Properties predicted by machine learning for real and hypothetical materials:

crystal & space group & system & functional & remark & result \\
\hline
titanite-type CaAlTaO5 & - & - & ML-r2SCAN meta-GGA & - & non-SOC r2SCAN band gap 4.4 eV \\
BiZn2FeHf2(PO4)6 & R3 & - & ML-r2SCAN+U & - & estimated band-gap energy (incl. SOC) 2.4 eV \\
MgThTi3V3N8 & R-3m & - & ML-r2SCAN meta-GGA & - & μ_0M_s 0.00 T \\
Rb9NaLa3Y7Te20 & P21 & - & ML-r2SCAN+rVV10 & - & valence-band separation E_v1 − E_v2 0.00 eV \\
KMoO(P2O7) & P212121 & - & ML-r2SCAN+U shifted to the HSE06 gap & - & index of refraction n for 589 nm light 1.8 \\
NiGeO3 & R-3 & - & ML-r2SCAN+U & - & T_MFA 31 K \\
LaYZn2P2O2 & P4mm & - & ML-r2SCAN shifted to the HSE06 gap & - & long-wavelength birefringence 0.15 \\
Hf2V3RhSi4 & P-4m2 & - & ML-r2SCAN meta-GGA & - & longitudinal sound velocity v_L 6.2 km/s \\
La3Pr2Y2Hf3Sc2 & P4mm & - & ML-r2SCAN meta-GGA & 4f moments left out & total magnetic moment per atom 0.00 Bohr magnetons per atom \\
Mn4Sb3 & C2/m & - & ML-r2SCAN meta-GGA & - & Poisson's coefficient ν 0.25 \\
LaFe3C2 & Amm2 & - & ML-r2SCAN meta-GGA & - & spin polarization of the current 15 % \\
Y3Ta2Si2Rh9 & C2/m & - & ML-r2SCAN meta-GGA & - & ε_2^inter(1 eV) 34 \\
AgScSeO & R3m & - & ML-r2SCAN meta-GGA & - & phonon cut-off frequency ν_max 590 cm^-1 \\
ZnIn2SiAs4 & I-42m & Zn antisite on the In site, in the growth that favours it most & ML-r2SCAN with HSE06 band edges & further charges may be stable & defect formation energy at the valence band maximum (q = 0) 0.6 eV \\
CaSrPt & P4/mmm & - & ML-r2SCAN+rVV10 & - & density ρ 6.0 g/cc \\
Sr7Ca7Pd8 & C2/m & - & ML-r2SCAN meta-GGA & - & reflectivity (550 nm) 55 % \\